To the reader: each result here is what a machine-learned model estimates the named functional would give, not a calculation or measurement. Some random noise has been added.

What does estimated r2SCAN give for the interface segregation energy of C occupying one Si site where amorphous Dy2O3 meets SiGe(001) (remark: an idealized interface; a learned potential made the glass)? -1.00 eV.
Based on estimated r2SCAN, the bulk-to-interface segregation energy for C occupying one Ge site at an interface site in the Al/Ge(001) stack (remark: an idealized interface) is estimated at -1.44 eV.
The dopant segregation energy (positive if the dopant prefers the semiconductor interior to every interface site) for the Fe_i defect at the interface of Si(001) with an overlayer of ZrGe2 (remark: an idealized interface), according to estimated r2SCAN, is -2.33 eV.
Within estimated r2SCAN, the best-site segregation energy (interface minus semiconductor interior) for the Ta/Si(110) heterointerface hosting an interstitial Hf atom (remark: an idealized interface) comes to -3.0 eV.
For the segregation energy (dopant energy at the best interface site minus that inside the semiconductor) for O at an interstitial site where TaIr3 meets Si(001) (remark: an idealized interface), the estimated r2SCAN value is -0.7 eV.
For an interstitial H atom at the junction of W and Ge(111) (remark: an idealized interface), the segregation energy (energy change on moving the dopant from inside the semiconductor to its most stable interface site) at the estimated r2SCAN level of theory is -1.07 eV.
Evaluating the bulk-to-interface segregation energy for the Ta interstitial at the interface that Si(001) forms with Ni4B3 (relaxed from COD 1510942) (remark: an idealized interface) with estimated r2SCAN gives about -3.5 eV.
Modelling the ZrVSi (relaxed from COD 9008332)/Si(110) heterointerface hosting a single Nb interstitial (remark: an idealized interface) with estimated r2SCAN, one finds that the segregation energy (best interface site versus semiconductor bulk, negative values favour pile-up) is -2.2 eV.
In this work, the dopant segregation energy for one O atom in an interstitial position at an interface site in the amorphous Tm0.7Al0.3O0.91N0.39/SiGe3(001) stack (remark: an idealized interface; a learned potential made the glass) at the estimated r2SCAN level is -1.5 eV.
